Q: What does ML-r2SCAN with hybrid band edges give for the Ge₇Sn–a-La₀.₈Hf₀.₂O₁.₆ interface (remark: a learned potential made the glass; this method failed a lab check)?
A: The electron barrier is 3.2 eV.

Task: estimate the ML-HSE06 with spin–orbit coupling result for the AlSb/InₓGa₁₋ₓSb (x = 0.125) interface on a (001) InP substrate (remark: this method failed a lab check).
Answer: hole barrier from the first layer into the second -0.5 eV

Q: What does ML-r2SCAN meta-GGA give for Sr₆Zn₉In₂Sn₃Ir₁₂Au₈ (#115)?
A: The formation energy is -0.4 eV per atom.

Q: What does ML-r2SCAN with HSE06 band edges give for chlorine incorporated on the oxygen sublattice in Ca₂Pt₃O₈ (#166) (remark: further charges may be stable)?
A: The transition level above valence band (+1/0) is 1.3 eV.

Task: estimate the ML-r2SCAN meta-GGA result for MgSr₃O₆ (#65).
Answer: bulk modulus 91 GPa

Q: What does ML-r2SCAN meta-GGA give for Ge as a dilute alloying solute in bcc rhodium?
A: The heat of solution from its element is -0.9 eV.

Task: estimate the ML-r2SCAN meta-GGA result for DyZnGa (#11).
Answer: phonon-limited resistivity at 300 K 32 μΩ cm

Q: What does ML-r2SCAN with HSE06 band edges give for an arsenic antisite on the selenium site in CdAl₄As₄Se (#160) (in the growth that favours it most) (remark: further charges may be stable)?
A: The formation energy with Fermi level in mid gap is 0.3 eV.

Q: What does ML-r2SCAN meta-GGA give for ScZrN2 (P4/mmm)?
A: The phonon-limited resistivity at 300 K is 11 μΩ cm.

Q: What does ML-r2SCAN meta-GGA give for Cu4Sb3AsRu4O20 (P-1)?
A: The hole mass is 4 m_e.

Q: What does ML-r2SCAN meta-GGA give for a (111)-oriented surface of Mn₄Pt₁₅Ga (#123)?
A: The adsorption energy of O by r2SCAN is 0.5 eV.

Task: estimate the ML-HSE06 hybrid DFT result for C₂HCl₅ (#14).
Answer: estimated band gap 6.1 eV

Task: estimate the ML-r2SCAN meta-GGA result for CaSrSiO₄ (#19).
Answer: electronic permittivity 3.0

Q: What does ML-r2SCAN+rVV10 give for Ge₄S₉ (#29) (at 300 K)?
A: The isotopically pure lattice thermal conductivity is 1.7 W/(m K).

Task: estimate the ML-r2SCAN meta-GGA result for RbCuMnS₂ (#5).
Answer: hole mass 2.3 m_e

Task: estimate the ML-r2SCAN meta-GGA result for AsPd (#225).
Answer: estimated band gap 0.0 eV

Task: estimate the ML-r2SCAN+rVV10 with HSE06 band edges result for a selenium interstitial in CaCd₂Se₃ (#44) (in the growth that favours it most) (remark: further charges may be stable).
Answer: formation energy with Fermi level in mid gap 1.0 eV

Q: What does ML-r2SCAN meta-GGA give for La₂PtGa₁₀ (#139)?
A: The bulk modulus is 84 GPa.

Task: estimate the ML-r2SCAN meta-GGA result for SbReFe6 (P-6m2).
Answer: formation energy 0.2 eV per atom

Task: estimate the ML-r2SCAN with HSE06's shift result for amorphous 63SiO₂·30.8B₂O₃·6.2P₂O₅ (remark: a learned potential made the glass; this method failed a lab check).
Answer: estimated Tauc gap 8.0 eV

Q: What does ML-r2SCAN+rVV10 give for the NbOsBr₄ bilayer (remark: this method failed a lab check)?
A: The work of separation is 0.24 J/m².

Task: estimate the ML-r2SCAN+D3 result for a-Si₁₆As₁₂Te₁₂Se₆₀ (remark: a learned potential made the glass).
Answer: formation energy -0.2 eV/atom

Task: estimate the ML-r2SCAN meta-GGA result for Ca₂Ni₂Si (#15).
Answer: plasma frequency 3.0 eV

Task: estimate the ML-r2SCAN meta-GGA result for Na₄V₂O₇ (#132).
Answer: estimated band gap 3.7 eV

Task: estimate the ML-r2SCAN meta-GGA result for Hg₂AgAsO₄ (#55).
Answer: formation energy -0.8 eV per atom

Q: What does ML-r2SCAN+rVV10 give for Hf2InI2Br4Cl5 (P21/c)?
A: The hole mass is 5 m_e.

Q: What does ML-r2SCAN meta-GGA give for Zr₄₂Y₃₁Au₁₉Nb₈ metallic glass (remark: a learned potential made the glass; the modulus is about 15% above a fully relaxed glass's)?
A: The Young's modulus is 57 GPa.

Q: What does ML-HSE06 hybrid DFT give for ZnInBWN4 (I-4)?
A: The estimated band gap is 0.8 eV.

Task: estimate the ML-r2SCAN meta-GGA result for a (101)-oriented surface of Fe₅Al₄Si (#123).
Answer: adsorption energy of O by r2SCAN -1.2 eV

Task: estimate the ML-HSE06 hybrid DFT result for bismuth antimonide (#186).
Answer: estimated band gap 0.0 eV

Q: What does an ML model of the study of adsorption in HSE06+D4 (starting from r2SCAN's structures) give for the (001) surface of GdFeGe4 (Pbam)?
A: The adsorption energy of O by HSE06+D4 is -0.8 eV.

Q: What does ML-r2SCAN+U+rVV10 give for KIn₂Br₇ (#11)?
A: The estimated band gap is 3.0 eV.